Machine-learning estimates, not calculations

Calculations on the Li–C complex (Li<sub>Ga</sub>–C<sub>Ga</sub>) in monoclinic gallium(III) oxide with ML-HSE (remark: shallow levels aren't counted) yield a (0/+1) thermodynamic transition level above the valence band edge of 1.23 eV.
Calculations on Hf-vacancy-assisted migration of Hf-site Ni in hafnia (#14) (monoclinic, q=-2) with surrogate r²SCAN yield a migration barrier of 3.31 eV.
Calculations on the Zr–Cl complex (Zr<sub>Si</sub>–Cl<sub>N</sub>) in sinoite (disilicon dinitride oxide) with ML-predicted HSE yield an E<sub>bind</sub> (positive = bound) for E<sub>F</sub> at midgap of 0.66 eV.
With surrogate HSE, we obtain for B on Si's site next to Zn on C's site in 4H-SiC (P63mc) (remark: shallow levels aren't counted) a (−3/−2) thermodynamic transition level below the conduction band edge of 0.29 eV.
Calculations on the C–Sn complex (C<sub>i</sub>–Sn<sub>Al</sub>) in wurtzite aluminum nitride (#186) with ML-estimated HSE (remark: shallow levels aren't counted) yield a (−1/0) thermodynamic transition level above the valence band edge of 3.22 eV.
Calculations on Ca-vacancy-assisted migration of Ca-site B in calcium fluoride (#225) (fluorite-type, q=-1) with estimated HSE yield a migration barrier of 1.49 eV.
With ML-estimated HSE, we obtain for Sc on B's site next to Ti on B's site in h-BN (P63/mmc) (remark: shallow levels aren't counted) a (−2/−1) thermodynamic transition level above the valence band edge of 5.54 eV.
Calculations on the N–Sc complex (N<sub>i</sub>–Sc<sub>Al</sub>) in α-aluminum oxide (#167) with surrogate HSE (remark: shallow levels aren't counted) yield a (+2/+3) thermodynamic transition level above the valence band edge of 0.36 eV.
Calculations on vanadium on a lattice site complexed with Au on a lattice site in diamond cubic silicon with ML-HSE (remark: shallow levels aren't counted) yield a (0/+1) thermodynamic transition level below the conduction band edge of 1.06 eV.
Calculations on Mo on Ga's site next to Y on Ga's site in wurtzite GaN (P63mc) with estimated HSE yield an E<sub>bind</sub> (positive = bound) for (Mo<sub>Ga</sub>-Y<sub>Ga</sub>)<sup>••</sup> formed from Mo<sub>Ga</sub><sup>••</sup> + Y<sub>Ga</sub><sup>×</sup> of 0.15 eV.
Calculations on the Si–In complex (Si<sub>In</sub>–In<sub>O</sub>) in c-indium(III) oxide with ML-HSE yield an E<sub>bind</sub> (positive = bound) for neutral defects of 2.32 eV.
With ML-HSE, we obtain for the H–Zn complex (H<sub>i</sub>–Zn<sub>Ge</sub>) in rutile germania (#136) an E<sub>bind</sub> (positive = bound) for E<sub>F</sub> at midgap of 1.33 eV.